Machine-learning estimates, not calculations

Formula	Symmetry	System	Functional	Result
wurtzite GaN	-	S_N-F_N complex	estimated HSE06	binding energy (positive if they attract) (F_N(0) + S_N(+1) → F_N–S_N(+1)) 0.69 eV
4H-SiC	P63mc, no. 186	Cr_i-In_Si complex	ML-predicted HSE06	binding energy (positive if they attract) (In_Si(-1) + Cr_i(+2) → In_Si–Cr_i(+1)) 1.38 eV
wurtzite AlN	P63mc, no. 186	P_N-Li_Al complex	estimated HSE06	binding energy (positive if they attract) (Li_Al(+1) + P_N(+2) → Li_Al–P_N(+3)) 5.15 eV
monoclinic HfO2	P21/c	La on Hf's site next to interstitial N	ML-estimated HSE06	binding energy (positive if they attract) (La_Hf(-1) + N_i(0) → La_Hf–N_i(-1)) 0.46 eV
rutile GeO2	P42/mnm, no. 136	In_Ge-Hf_Ge complex	ML-HSE06	binding energy (positive if they attract) (Fermi level at the conduction band's bottom) 0.03 eV
α-quartz SiO2	P3221, no. 154	Ga_O-C_Si complex	ML-predicted HSE06	binding energy (positive if they attract) (between neutral defects) 2.71 eV
HfZrO4	Pc, no. 7	F_i-Ca_Hf complex, ordered alloy phase	ML-estimated HSE06	binding energy (positive if they attract) (Fermi level at the host's own trapped hole's level) 1.07 eV
C	Fd-3m	interstitial Mn next to interstitial Mn	ML-HSE06	binding energy (positive if they attract) (Fermi level at the valence band's top) -2.1 eV
molybdenite (MoS2)	P63/mmc, no. 194	P_S-Mg_Mo complex	ML-estimated HSE06	binding energy (positive if they attract) (Mg_Mo(0) + P_S(-1) → Mg_Mo–P_S(-1)) 1.07 eV
ZnTe	F-43m	Ca on Zn's site next to a vacancy of Zn	ML-estimated HSE06	binding energy (positive if they attract) (Fermi level at the conduction band's bottom) 0.2 eV
bixbyite In2O3	Ia-3	Be on In's site next to Zr on In's site	surrogate HSE06	binding energy (positive if they attract) (between neutral defects) 1.99 eV
m-ZrO2	-	Y_Zr-Be_Zr complex	surrogate HSE06	binding energy (positive if they attract) (Fermi level at mid-gap) -0.05 eV
zinc-blende SiGe	-	Ga_Ge-B_Si complex, ordered alloy phase	ML-estimated HSE06	binding energy (positive if they attract) (Fermi level at the valence band's top) -0.5 eV
c-Si	-	Sn_Si-Au_Si complex	ML-estimated HSE06	binding energy (positive if they attract) (Au_Si(+1) + Sn_Si(0) → Au_Si–Sn_Si(+1)) 0.29 eV
α-Al2O3	R-3c, no. 167	Mg_Al-B_Al complex	estimated HSE06	binding energy (positive if they attract) (Fermi level at the conduction band's bottom) -0.5 eV
InGaZnO4	P2/m, no. 10	O_i-Va_Ga complex, ordered alloy phase	ML-HSE06	binding energy (positive if they attract) (v_Ga(-2) + O_i(0) → v_Ga–O_i(-2)) 1.55 eV
diamond-cubic Ge	Fd-3m, no. 227	Li_i-S_Ge complex	ML-estimated HSE06	binding energy (positive if they attract) (S_Ge(0) + Li_i(+1) → S_Ge–Li_i(+1)) 0.61 eV
anatase TiO2	I41/amd	Ag on Ti's site next to La on Ti's site	ML-estimated HSE06	binding energy (positive if they attract) (Fermi level at the host's own trapped hole's level) 0.18 eV
monoclinic Ga2O3	-	Ni_i-Cl_O complex	ML-estimated HSE06	binding energy (positive if they attract) (Cl_O(+1) + Ni_i(0) → Cl_O–Ni_i(+1)) 0.08 eV
hexagonal BN	-	Sr_B-Be_B complex	surrogate HSE06	binding energy (positive if they attract) (Fermi level at the valence band's top) 1.88 eV
β-Si3N4	P63/m	Si on N's site next to interstitial vanadium (V, which isn't a vacancy)	ML-predicted HSE06	binding energy (positive if they attract) (Si_N(-1) + vanadium_i(0) → Si_N–vanadium_i(-1)) 1.3 eV